Learned estimates of DFT results (not calculations):

* AlF7Si (Cc): ML-DFT-HSE06 high-frequency relative permittivity 1.86
* LaLi3N2 (Ibam): ML-r²SCAN and HSE06 high-frequency relative permittivity 5.61
* AuGaMg2S4 (I-42m): ML-DFT-r2SCAN high-frequency relative permittivity 5.42
* Ba3Fe2O6 (P2_1): ML-HSE06, on the structure from r²SCAN+U high-frequency relative permittivity 3.87
* K2Li2Ti2BeO7 (P-1): ML-DFT-r2SCAN high-frequency relative permittivity 3.03
* C26H20N2S6 (P1): ML-r²SCAN+rVV10 and HSE06 high-frequency relative permittivity 3.72
* GaBTe2As2S6 (I4mm): ML-DFT-HSE06 high-frequency relative permittivity 6.61
* C5H6N2OS (P2_1/c): ML-DFT-r2SCAN high-frequency relative permittivity 3.09
* Cu3LaS3 (P2_12_12_1): ML-DFT-r2SCAN electronic part of the relative permittivity at the r²SCAN level 9.3
* Al12NNa3O21 (Pbca): ML-DFT-r2SCAN electronic part of the relative permittivity at the r²SCAN level 2.73
* Br4FeK (Pnna): ML-r²SCAN+U+rVV10 and HSE06 high-frequency relative permittivity 3.19
* CsMgAsO4 (P21/c): ML-DFT-HSE06 high-frequency relative permittivity 2.44
* LiO2Sc (P2_1/c): ML-DFT-r2SCAN high-frequency relative permittivity 3.73
* AlPSe4 (C2/c): ML-r²SCAN and r²SCAN+rVV10 high-frequency relative permittivity 4.98
* BiF6Na (R-3): ML-DFT-r2SCAN high-frequency relative permittivity 2.08
* La2PdO4 (Cmce): ML-DFT-r2SCAN electronic part of the relative permittivity at the r²SCAN level 6.20
* Li4Ca3Ge2N6 (C2): ML-DFT-r2SCAN electronic part of the relative permittivity at the r²SCAN level 5.00
* V2Pt3S8 (Pbam): ML-DFT-r2SCAN high-frequency relative permittivity 13.8
* BaHK2Sb (P4/mmm): ML-DFT-r2SCAN high-frequency relative permittivity 6.45
* AlFe7Lu2NiO14 (P-1): ML-DFT-HSE06 high-frequency relative permittivity 4.92
* AlF4Ga3O4 (Ima2): ML-DFT-HSE06 high-frequency relative permittivity 2.80
* TlNa2Cl3·2H2O (C2/c): ML-DFT-r2SCAN high-frequency relative permittivity 2.81
* Y2ZnO4 (R3c): ML-DFT-HSE06 high-frequency relative permittivity 3.56
* CoF9Ni2Sc (C2/c): ML-DFT-HSE06 high-frequency relative permittivity 2.33
* K3O10PS2 (P2_1): ML-DFT-r2SCAN high-frequency relative permittivity 2.17
* InGa2As3 (Imm2): ML-r²SCANh high-frequency relative permittivity 11.0
* AlBaF9Ti (P4/m): ML-DFT-r2SCAN high-frequency relative permittivity 2.35
* Ca2HfTiReO8 (P-4): ML-DFT-r2SCAN electronic part of the relative permittivity at the r²SCAN level 6.15
* CFKO3Zn (P-6c2): ML-DFT-r2SCAN high-frequency relative permittivity 2.45
* KS2Sb (P2_1/c): ML-DFT-r2SCAN electronic part of the relative permittivity at the r²SCAN level 5.55
* F5InPd (Pm): ML-r²SCAN and HSE06 high-frequency relative permittivity 2.55
* IrSbSe (P2_13): ML-DFT-r2SCAN high-frequency relative permittivity 15.7